Estimates for ideal, clean interfaces

[ML-estimated r²SCAN+rVV10] orthorhombic Ru₂Si(001)/cubic Nb₃Ge(100): work of separation (WoS) = 4.59 J/m^2
[ML-estimated r²SCAN+rVV10] tetragonal NdOBr(001)/orthorhombic NdScO₃(101): work of separation (WoS) = 0.58 J/m^2
[ML-estimated r²SCAN+rVV10] Immm CsS(010) on P63mc CdBr2(0001) [4H polytype]: work of separation (WoS) = 0.22 J/m^2
[ML-estimated r²SCAN+rVV10] Fm-3m Cu(100) on Pm-3m TbHg(111): work of separation (WoS) = 2.45 J/m^2
[ML-estimated r²SCAN+rVV10] monoclinic Ta₂Te₃(201̄)/orthorhombic Pt₂Ge₃(201): work of separation (WoS) = 0.7 J/m^2
[ML-estimated r²SCAN+rVV10] orthorhombic V₃B₄(110)/cubic ZrC(100): work of separation (WoS) = 3.22 J/m^2
[ML-estimated r²SCAN+rVV10] hexagonal Ni₃N(0001)/cubic KTaO₃(110) (remark: this method failed a lab check: work of separation): work of separation (WoS) = 1.38 J/m^2
[ML-estimated r²SCAN+rVV10] orthorhombic ScGe₂(010)/cubic LiBr(110) (remark: this method failed a lab check: work of separation): work of separation (WoS) = 0.63 J/m^2
[ML-estimated r²SCAN+rVV10] tetragonal TiGa₃(001)/cubic LiZn(100): work of separation (WoS) = 2 J/m^2
[ML-estimated r²SCAN+rVV10] hexagonal Be(0001)/tetragonal Ba₂ZnN₂(101) (remark: this method failed a lab check: work of separation): work of separation (WoS) = 0.82 J/m^2
[ML-estimated r²SCAN+rVV10] hexagonal Pt₂Si₃(0001)/hexagonal InGaO₃(101̄2) (remark: this method failed a lab check: work of separation): work of separation (WoS) = 2.19 J/m^2
[ML-estimated r²SCAN+rVV10] hexagonal ThIr₅(0001)/tetragonal IrO₂(100): work of separation (WoS) = 3.72 J/m^2
[ML-estimated r²SCAN+rVV10] trigonal CaCd₂Sb₂(0001)/cubic InP(111)B: work of separation (WoS) = 1.05 J/m^2
[ML-estimated r²SCAN+rVV10] Pm-3n Nb3Pt(110) on I-42d ZnSnSb2(110) (remark: this method failed a lab check: work of separation): work of separation (WoS) = 2.8 J/m^2
[ML-estimated r²SCAN+rVV10] cubic ScAl₃(100)/cubic V₃Sb(110): work of separation (WoS) = 4.37 J/m^2
[ML-estimated r²SCAN+rVV10] cubic GaP(110)/cubic Li₂AgSb(110): work of separation (WoS) = 0.84 J/m^2